Properties predicted by machine learning (not first-principles results).

When a (001)-oriented surface of Hf5N6Ta in C2/m is calculated with ML-r²SCAN, the surface energy σ is 2.3 J/m^2.
When Re3CoOs in Ama2 is calculated with ML-r²SCAN, the average linear thermal expansion coefficient at room temperature is 6 ×10⁻⁶ K⁻¹.